Learned estimates of DFT results for possibly hypothetical materials (not calculations):

amorphous silicon boron aluminum oxide (Si0.63B0.31Al0.06O1.815) by ML-r2SCAN (remark: a learned potential made the glass) -> static dielectric constant 3.76
amorphous aluminum hafnium tantalum oxide (Al0.55Hf0.24Ta0.21O1.83) by ML-r2SCAN (remark: a learned potential made the glass) -> static dielectric constant 13.2
a-Se-Mo-In (38 at.% Mo and 12 at.% In, balance Se) by ML-r2SCAN (remark: a learned potential made the glass) -> static dielectric constant 18.3
a-SiCaON (33.8 at.% Si, 4.6 at.% Ca, 40 at.% O and 21.5 at.% N) by ML-r2SCAN (remark: a learned potential made the glass) -> static dielectric constant 6.65